Surrogate-model predictions

ML-predicted r²SCAN+rVV10 predicts that hexagonal Zr5Ge3(0001)/cubic MgAu(111) has a work of separation per unit area of 3.03 J m⁻². ML-predicted r²SCAN+rVV10 predicts that orthorhombic BaI2(001)/orthorhombic PtF4(010) has a work of separation per unit area of 1.05 J m⁻². ML-predicted r²SCAN+rVV10 gives anticotunnite Cs2S(101)/tetragonal K2PtCl4(201) a work of separation per unit area of 0.4 J m⁻². ML-predicted r²SCAN+rVV10 gives MgCu2-type YNi2(111)/hexagonal Co(0001) a work of separation per unit area of 3.57 J m⁻². ML-predicted r²SCAN+rVV10 predicts that Pt(111) bonded to NbC(110) (remark: this method has passed no lab check, and failed one on pairs that react) has an interface separation energy of 4.43 J m⁻². ML-predicted r²SCAN+rVV10 predicts that Ga(010) on IrO2(101) (rutile structure) (remark: this method has passed no lab check, and failed one on pairs that react) has an interface separation energy of 3.17 J m⁻². ML-predicted r²SCAN+rVV10 gives L12 ScRh3(110)/rhombohedral Ga2O3(01-12) (remark: this method failed a lab check: work of separation) a work of separation per unit area of 2.42 J m⁻². ML-predicted r²SCAN+rVV10 predicts that face-centered cubic Pb(111)/monoclinic MoTe2(001) has a work of separation per unit area of 0.6 J m⁻². ML-predicted r²SCAN+rVV10 gives orthorhombic HfSi(210)/orthorhombic GdScO3(110) (remark: this method failed a lab check: work of separation) a work of separation per unit area of 1.67 J m⁻². ML-predicted r²SCAN+rVV10 gives tetragonal BaNb4O6(001)/β-Li3Sb(100) (remark: this method failed a lab check: work of separation) a work of separation per unit area of 1.45 J m⁻². ML-predicted r²SCAN+rVV10 predicts that body-centered cubic Na(110)/L12-ordered CuAu3(111) has a work of separation per unit area of 1.62 J m⁻². ML-predicted r²SCAN+rVV10 gives hexagonal close-packed Lu(0001)/rhombohedral Ti8C5(01-15) a work of separation per unit area of 3.33 J m⁻². ML-predicted r²SCAN+rVV10 predicts that tetragonal Ti5Si4(100)/cubic ZnTe(110) (remark: this method failed a lab check: work of separation) has a work of separation per unit area of 1.57 J m⁻². ML-predicted r²SCAN+rVV10 gives trigonal Mg3Sb2(0001)/hexagonal PbI2(0001) a work of separation per unit area of 0.28 J m⁻². ML-predicted r²SCAN+rVV10 gives Pnma Pd3B(010) on R3m Sb2TeSe2(0001) (remark: this method failed a lab check: work of separation) a work of separation per unit area of 1.26 J m⁻². ML-predicted r²SCAN+rVV10 predicts that monoclinic GeS2(001)/hexagonal CdS(10-10) has a work of separation per unit area of 0.22 J m⁻². ML-predicted r²SCAN+rVV10 gives hexagonal Ti2AlC(0001)/face-centered cubic Pd(100) a work of separation per unit area of 5.7 J m⁻². ML-predicted r²SCAN+rVV10 gives orthorhombic TiGe2(010)/trigonal GaPO4(0001) (remark: this method failed a lab check: work of separation) a work of separation per unit area of 1.78 J m⁻². ML-predicted r²SCAN+rVV10 gives Cd(0001) on TiO2(100) (rutile structure) (remark: this method failed a lab check: a work of adhesion's change between two substrates) an interface separation energy of 0.5 J m⁻². ML-predicted r²SCAN+rVV10 gives rhombohedral LiCoO2(0001)/cubic CsPbF3(100) a work of separation per unit area of 0.97 J m⁻². ML-predicted r²SCAN+rVV10 gives hexagonal LaCu2(0001)/CrSi2-type TaGe2(10-11) a work of separation per unit area of 2.66 J m⁻². ML-predicted r²SCAN+rVV10 gives rhombohedral NdAlO3(10-14)/monoclinic ScNbO4(110) a work of separation per unit area of 2.14 J m⁻². ML-predicted r²SCAN+rVV10 gives Fm-3m NbC(100) on I-42m Ag2BaGeS4(001) (remark: this method failed a lab check: work of separation) a work of separation per unit area of 0.82 J m⁻². ML-predicted r²SCAN+rVV10 predicts that tetragonal CdZnTe2(100) [zincblende (110)]/orthorhombic Ba2ZnAs2(010) has a work of separation per unit area of 0.53 J m⁻².